* Bi11Al3MgHf6Gd [P-1]: ML-r²SCAN bulk modulus 65 GPa